compound, space group, functional, ion-clamped dielectric constant
Fe2Mo3O12, R-3, ML-r²SCAN+U and HSE06, 3.65
cubic KSbF6, -, ML-HSE, 1.89
Sr2Ti7O16, R-3, ML-HSE, 5.61
AgScTe2, P-3m1, ML-r²SCAN and r²SCAN+rVV10, 13.5